Estimates from a network trained on simulations (not simulated directly)

Calculations on SrCa2AsBr3 (#123) with ML-r²SCAN+rVV10 yield a predicted least direct gap of 1.9 eV.
Calculations on Zn3ZrO5 (#4) with ML-r2SCAN yield a predicted least direct gap of 2.4 eV.